Estimates, from a fitted model

For each compound: ML-estimated average atomic volume [Å³]; ML-estimated θ_D [kelvin]; ML-estimated enthalpy of formation [eV/atom]; ML-estimated incompressibility [GPa]
CuAs1.2Sb0.8F12 13.84 220 -2.16 17.5
Gd2SiCl2 26.7 230 -1.80 34.8
Ca5Ga4Bi6 29.1 180 -0.60 41.7
CdI3 37.9 110 -0.58 14.5
LaScAsO 19.68 320 -2.50 93
CsLuSe2 31.0 200 -1.93 40.6
Ba3Ga2O6 16.95 310 -2.73 88
Ta2Al3Cu 15.10 460 -0.38 173